Machine-learning estimates, not calculations

hexagonal Hf(10-11) on a hexagonal SrAg5(0001) substrate / ML-predicted r2SCAN+rVV10 / work of separation: 2.7 J/m²
orthorhombic PdGe(011) on an orthorhombic La3TaO7(001) substrate / ML-predicted r2SCAN+rVV10 (remark: this method failed a lab check: work of separation) / work of separation: 1.1 J/m²
I4/m Ba2CaWO6(112) on P-3m1 La2O3(0001) / ML-predicted r2SCAN+rVV10 / work of separation: 1.4 J/m²
Pm-3m AuZn(100) on Fd-3m Pd13Te3(100) / ML-predicted r2SCAN+rVV10 / work of separation: 3.6 J/m²
α-W(100) on a hexagonal YSi2(10-10) substrate / ML-predicted r2SCAN+rVV10 / work of separation: 4.7 J/m²
cubic NaBr(100) on a tetragonal Ba4Sb2O(001) substrate / ML-predicted r2SCAN+rVV10 / work of separation: 0.3 J/m²
TiAl3-type NbGa3(001) on a cubic ScB12(110) substrate / ML-predicted r2SCAN+rVV10 / work of separation: 3.4 J/m²
cubic HfRu(100) on a rhombohedral HgIn(10-14) substrate / ML-predicted r2SCAN+rVV10 / work of separation: 3.3 J/m²
I4/mmm TiAl3(001) on Pnma SrSnO3(010) / ML-predicted r2SCAN+rVV10 (remark: this method failed a lab check: work of separation) / work of separation: 3 J/m²
Fd-3m Ge(110) on R3m KNO3(11-20) / ML-predicted r2SCAN+rVV10 / work of separation: 0.3 J/m²
hexagonal Ta2GaC(0001) on a body-centered cubic Li(100) substrate / ML-predicted r2SCAN+rVV10 / work of separation: 2.4 J/m²
Au(001)/Co2Si-structured Ni2Si(100) interface / ML-predicted r2SCAN+rVV10 (remark: this method has passed no lab check, and failed one on pairs that react) / work of separation: 2.7 J/m²
hexagonal Pt2B(0001) on a tetragonal Y2BiO2(103) substrate / ML-predicted r2SCAN+rVV10 / work of separation: 2.2 J/m²
tetragonal TiAl3(101) on a β-Li3Sb(111) substrate / ML-predicted r2SCAN+rVV10 (remark: this method failed a lab check: work of separation) / work of separation: 1.3 J/m²
Fm-3m Cu(111) on R-3m KNdTe2(10-11) / ML-predicted r2SCAN+rVV10 (remark: this method failed a lab check: work of separation) / work of separation: 0.8 J/m²
hexagonal WC(10-10) on a chalcopyrite CuBS2(110) substrate / ML-predicted r2SCAN+rVV10 (remark: this method failed a lab check: work of separation) / work of separation: 1.4 J/m²
face-centered cubic Pd(100) on an orthorhombic CaAg(111) substrate / ML-predicted r2SCAN+rVV10 / work of separation: 3.2 J/m²
Zn(0001)/fluorite-structured CaF2(111) interface / ML-predicted r2SCAN+rVV10 (remark: this method failed a lab check: a work of adhesion's change between two substrates) / work of separation: 0.4 J/m²
face-centered cubic Ni(100) on a hexagonal Zr5Al3C(10-10) substrate / ML-predicted r2SCAN+rVV10 / work of separation: 4.3 J/m²
tetragonal Bi2O2Se(112) on a cubic Ge(111) substrate / ML-predicted r2SCAN+rVV10 / work of separation: 1 J/m²
cubic LuMg(100) on a hexagonal Pt2B(0001) substrate / ML-predicted r2SCAN+rVV10 / work of separation: 4.4 J/m²
monoclinic TiS3(001) on a grossite CaAl4O7(110) substrate / ML-predicted r2SCAN+rVV10 / work of separation: 0.4 J/m²
orthorhombic PtGe(001) on a cubic PtP2(100) substrate / ML-predicted r2SCAN+rVV10 (remark: this method failed a lab check: work of separation) / work of separation: 2.3 J/m²
Ca(001)/N-ended antiperovskite-structured Ti3AlN(001) interface / ML-predicted r2SCAN+rVV10 (remark: this method has passed no lab check, and failed one on pairs that react) / work of separation: 1.4 J/m²